1. Si0.65625Ge0.21875Sn0.125/Si0.40625Ge0.59375 on InP(001): ML-HSE06 + spin-orbit coupling (remark: this method failed a lab check) CBM of Si<sub>0.40625</sub>Ge<sub>0.59375</sub> relative to Si<sub>0.65625</sub>Ge<sub>0.21875</sub>Sn<sub>0.125</sub> 0.03 eV
2. In<sub>0.25</sub>Ga<sub>0.75</sub>As<sub>0.4375</sub>P<sub>0.5625</sub>/AlAsP (P fraction 0.1875) heterostructure on Si<sub>0.5</sub>Ge<sub>0.5</sub>(001): ML-HSE06 + spin-orbit coupling (remark: this method failed a lab check) CBM of AlAs<sub>0.8125</sub>P<sub>0.1875</sub> relative to In<sub>0.25</sub>Ga<sub>0.75</sub>As<sub>0.4375</sub>P<sub>0.5625</sub> -0.14 eV
3. AlGaAs (Al fraction 0.125)/In<sub>0.4375</sub>Ga<sub>0.5625</sub>As<sub>0.125</sub>P<sub>0.875</sub> heterostructure on GaAs(110): ML-HSE06 + spin-orbit coupling (remark: this method failed a lab check) CBM of In<sub>0.4375</sub>Ga<sub>0.5625</sub>As<sub>0.125</sub>P<sub>0.875</sub> relative to Al<sub>0.125</sub>Ga<sub>0.875</sub>As 0.05 eV
4. AlAs0.6875P0.3125/Al0.9375Ga0.0625As0.9375Sb0.0625 on GaAs(110): ML-HSE06 + spin-orbit coupling (remark: this method failed a lab check) CBM of Al<sub>0.9375</sub>Ga<sub>0.0625</sub>As<sub>0.9375</sub>Sb<sub>0.0625</sub> relative to AlAs<sub>0.6875</sub>P<sub>0.3125</sub> 0.08 eV
5. SiGe (Ge fraction 0.71875)/Ge heterostructure on GaAs(001): ML-HSE06 + spin-orbit coupling (remark: this method failed a lab check) CBM of Ge relative to Si<sub>0.28125</sub>Ge<sub>0.71875</sub> 0.06 eV
6. In<sub>0.9375</sub>Ga<sub>0.0625</sub>As<sub>0.375</sub>P<sub>0.625</sub>/HgMgSe (Hg fraction 0.6875) heterostructure on InP(110): ML-HSE06 + spin-orbit coupling (remark: this method failed a lab check) CBM of Hg<sub>0.6875</sub>Mg<sub>0.3125</sub>Se relative to In<sub>0.9375</sub>Ga<sub>0.0625</sub>As<sub>0.375</sub>P<sub>0.625</sub> -0.50 eV
7. AlGaSb (Al fraction 0.375)/InP heterostructure on InP(110): ML-HSE06 + spin-orbit coupling (remark: this method failed a lab check) CBM of InP relative to Al<sub>0.375</sub>Ga<sub>0.625</sub>Sb -0.44 eV
8. Al<sub>0.5625</sub>Ga<sub>0.4375</sub>As<sub>0.5625</sub>P<sub>0.4375</sub>/InAs heterostructure on InAs(001): ML-HSE06 + spin-orbit coupling (remark: this method failed a lab check) CBM of InAs relative to Al<sub>0.5625</sub>Ga<sub>0.4375</sub>As<sub>0.5625</sub>P<sub>0.4375</sub> -0.62 eV
9. GaAs0.875Sb0.125/Al0.125Ga0.875As0.75P0.25 on GaAs(001): ML-HSE06 + spin-orbit coupling (remark: this method failed a lab check) CBM of Al<sub>0.125</sub>Ga<sub>0.875</sub>As<sub>0.75</sub>P<sub>0.25</sub> relative to GaAs<sub>0.875</sub>Sb<sub>0.125</sub> 0.24 eV
10. In<sub>0.75</sub>Ga<sub>0.25</sub>As<sub>0.75</sub>Sb<sub>0.25</sub>/AlSb heterostructure on AlSb(001): ML-HSE06 + spin-orbit coupling (remark: this method failed a lab check) CBM of AlSb relative to In<sub>0.75</sub>Ga<sub>0.25</sub>As<sub>0.75</sub>Sb<sub>0.25</sub> 1.38 eV
11. Zn0.5625Cd0.4375S0.125Se0.875/In0.5Al0.5As0.5P0.5 on InAs(001): ML-HSE06 + spin-orbit coupling (remark: this method failed a lab check) CBM of In<sub>0.5</sub>Al<sub>0.5</sub>As<sub>0.5</sub>P<sub>0.5</sub> relative to Zn<sub>0.5625</sub>Cd<sub>0.4375</sub>S<sub>0.125</sub>Se<sub>0.875</sub> 0.38 eV
12. InGaP (In fraction 0.5)/AlAs heterostructure on In<sub>0.25</sub>Al<sub>0.75</sub>P(001): ML-HSE06 + spin-orbit coupling (remark: this method failed a lab check) CBM of AlAs relative to In<sub>0.5</sub>Ga<sub>0.5</sub>P -0.21 eV
13. Al0.9375Ga0.0625As0.8125P0.1875/In0.0625Al0.375Ga0.5625As on GaAs0.8125P0.1875(001): ML-HSE06 + spin-orbit coupling (remark: this method failed a lab check) CBM of In<sub>0.0625</sub>Al<sub>0.375</sub>Ga<sub>0.5625</sub>As relative to Al<sub>0.9375</sub>Ga<sub>0.0625</sub>As<sub>0.8125</sub>P<sub>0.1875</sub> 0.28 eV
14. InAlAs (In fraction 0.75)/In<sub>0.9375</sub>Ga<sub>0.0625</sub>As<sub>0.3125</sub>P<sub>0.6875</sub> heterostructure on InP(001): ML-HSE06 + spin-orbit coupling (remark: this method failed a lab check) CBM of In<sub>0.9375</sub>Ga<sub>0.0625</sub>As<sub>0.3125</sub>P<sub>0.6875</sub> relative to In<sub>0.75</sub>Al<sub>0.25</sub>As -0.03 eV
15. AlInSb (Al fraction 0.3125)/In<sub>0.9375</sub>Al<sub>0.0625</sub>As<sub>0.5</sub>Sb<sub>0.5</sub> heterostructure on AlSb(001): ML-HSE06 + spin-orbit coupling (remark: this method failed a lab check) CBM of In<sub>0.9375</sub>Al<sub>0.0625</sub>As<sub>0.5</sub>Sb<sub>0.5</sub> relative to Al<sub>0.3125</sub>In<sub>0.6875</sub>Sb -0.77 eV
16. AlAsSb (Sb fraction 0.25)/In<sub>0.875</sub>Ga<sub>0.125</sub>As<sub>0.6875</sub>P<sub>0.3125</sub> heterostructure on In<sub>0.4375</sub>Al<sub>0.5625</sub>P(001): ML-HSE06 + spin-orbit coupling (remark: this method failed a lab check) CBM of In<sub>0.875</sub>Ga<sub>0.125</sub>As<sub>0.6875</sub>P<sub>0.3125</sub> relative to AlAs<sub>0.75</sub>Sb<sub>0.25</sub> -0.48 eV